Compound, Symmetry, Method, Summed IR intensity ΣI_IR [km/mol]
InRuO₄, P2₁/c, ML-r2SCAN+U and HSE06, 9228
AgBO2, C2/c, ML-r2SCAN+rVV10 and r2SCAN, 3232
SiNi₂TeO₆, Cmmm, ML-r2SCAN+U and HSE06, 7250
Ca4BiTaO8, Cmmm, ML-r2SCAN+U and HSE06, 14041
SiC₃S₈, P-62m, ML-DFT-r2SCAN, 3990
As₂Pb₆O₁₃, C2/m, ML-r2SCAN+U and HSE06, 18581
CsBa₂Cr₂F₁₁, I4/mmm, ML-r2SCAN+U and HSE06, 4057
Ni₃Zn(OH)₆Cl₂, R-3m, ML-r2SCAN and HSE06, 8887